Values estimated by a neural network for materials that may not exist (not simulated directly)

## SnBi3 intermetallic in Pmm2, Bi/Sn site exchange, charge: 0
ML-r2SCAN+rVV10 results
ΔE for site exchange of a nearby atom pair: 0.02 eV

## yttrium chromium phosphide (YCrP3) in P63/mmc, Cr/P site exchange, charge: 0
ML-DFT (r2SCAN) results
ΔE for site exchange of a nearby atom pair: 2.89 eV

## HfS3 (hafnium trisulfide) in P21/m, Hf/S site exchange, charge: 0
ML-r2SCAN+rVV10 results
ΔE for site exchange of a nearby atom pair: 5.16 eV

## Ca3Ga6Al2 intermetallic in Im-3m, Al/Ga site exchange, charge: 0
ML-DFT (r2SCAN) results
ΔE for site exchange of a nearby atom pair: 0.18 eV

## magnesium hafnium nitride (Mg4HfN4) in P-1, Mg/Hf site exchange, charge: 0
ML-DFT (r2SCAN) results
ΔE for site exchange of a nearby atom pair: 0.90 eV

## Nb2Ru3Zn intermetallic in P4/mmm, Nb/Zn site exchange, charge: 0
ML-DFT (r2SCAN) results
ΔE for site exchange of a nearby atom pair: 0.01 eV

## TiRhPtCu in F-43m, Pt and Rh on each other's sites, charge: 0
ML-DFT (r2SCAN) results
ΔE for site exchange of a nearby atom pair: -0.03 eV

## GeAs2Se4 in R-3m, As/Ge site exchange, charge: 0
ML-r2SCAN+rVV10 results
ΔE for site exchange of a nearby atom pair: 0.07 eV

## Ti8Al4FePt3 intermetallic in Immm, Al/Ti site exchange, charge: 0
ML-DFT (r2SCAN) results
ΔE for site exchange of a nearby atom pair: 0.29 eV

## Nb3Zn3Pd2Pt intermetallic in Cmcm, Nb/Pd site exchange, charge: 0
ML-DFT (r2SCAN) results
ΔE for site exchange of a nearby atom pair: 0.96 eV

## Ga2B4O9 in P-3c1, B/Ga site exchange, charge: 0
ML-DFT (r2SCAN) results
ΔE for site exchange of a nearby atom pair: 3.46 eV

## magnesium tin ruthenium oxide (Mg4SnRu3O12) in Pnma, Mg/Sn site exchange, charge: 0
ML-DFT (r2SCAN) results
ΔE for site exchange of a nearby atom pair: 0.37 eV

## cadmium bismuth oxide (CdBi2O4) in I41/a, Cd/Bi site exchange, charge: 0
ML-r2SCAN+U results
ΔE for site exchange of a nearby atom pair: 1.26 eV

## lanthanum scandium selenide (LaSc3Se6) in P21/m, Se/La site exchange, charge: 0
ML-r2SCAN+rVV10 results
ΔE for site exchange of a nearby atom pair: 4.63 eV

## WAs2 in P6222, As and W on each other's sites, charge: 0
ML-DFT (r2SCAN) results
ΔE for site exchange of a nearby atom pair: 3.39 eV

## Zr5Sn4 intermetallic in P63/mcm, Sn/Zr site exchange, charge: 0
ML-DFT (r2SCAN) results
ΔE for site exchange of a nearby atom pair: 3.13 eV

## bismuth gallium nitride (BiGaN2) in I-42d, Ga/Bi site exchange, charge: 0
ML-DFT (r2SCAN) results
ΔE for site exchange of a nearby atom pair: 1.91 eV

## YHf3S6 in I41/amd, Y and Hf on each other's sites, charge: 0
ML-DFT (r2SCAN) results
ΔE for site exchange of a nearby atom pair: -0.08 eV

## MgMnIrO6 in P312, Ir and Mn on each other's sites, charge: 0
ML-r2SCAN+U results
ΔE for site exchange of a nearby atom pair: 0.26 eV

## CdHf(PO4)2 in C2/m, P and Hf on each other's sites, charge: 0
ML-DFT (r2SCAN) results
ΔE for site exchange of a nearby atom pair: 3.14 eV

## Ti3Ir intermetallic in Pm-3n, Ir/Ti site exchange, charge: 0
ML-DFT (r2SCAN) results
ΔE for site exchange of a nearby atom pair: 1.23 eV

## CrSn2 intermetallic in Pnnm, Cr/Sn site exchange, charge: 0
ML-DFT (r2SCAN) results
ΔE for site exchange of a nearby atom pair: 2.09 eV

## Ca2Si (dicalcium silicide) in Pnma, Ca/Si site exchange, charge: 0
ML-DFT (r2SCAN) results
ΔE for site exchange of a nearby atom pair: 4.48 eV

## Th3FeCuPd4 in P42/mnm, Pd and Cu on each other's sites, charge: 0
ML-DFT (r2SCAN) results
ΔE for site exchange of a nearby atom pair: 0.29 eV

## InSiSe3 in I4/m, In/Si site exchange, charge: 0
ML-DFT (r2SCAN) results
ΔE for site exchange of a nearby atom pair: 1.87 eV

## Ba3Si2Te4 in C2/c, Te/Si site exchange, charge: 0
ML-r2SCAN+rVV10 results
ΔE for site exchange of a nearby atom pair: 3.27 eV

## silver mercury tin telluride (Ag2HgSnTe4) in I-42m, Ag/Hg site exchange, charge: 0
ML-r2SCAN+rVV10 results
ΔE for site exchange of a nearby atom pair: 0.07 eV

## Ga6Ge5 in R-3c, Ga and Ge on each other's sites, charge: 0
ML-DFT (r2SCAN) results
ΔE for site exchange of a nearby atom pair: 0.35 eV

## barium strontium gallium selenide (BaSrGa2Se5) in Pbca, Sr/Ba site exchange, charge: 0
ML-DFT (r2SCAN) results
ΔE for site exchange of a nearby atom pair: 0.21 eV

## yttrium nickel aluminum sulfide (Y3NiAlS7) in P63, Al/Ni site exchange, charge: 0
ML-DFT (r2SCAN) results
ΔE for site exchange of a nearby atom pair: 1.35 eV

## barium lanthanum selenide (Ba3LaSe4) in Cmmm, La/Ba site exchange, charge: 0
ML-DFT (r2SCAN) results
ΔE for site exchange of a nearby atom pair: -0.13 eV

## calcium tantalum boride (CaTaB4) in P6/mmm, B/Ca site exchange, charge: 0
ML-DFT (r2SCAN) results
ΔE for site exchange of a nearby atom pair: 8.93 eV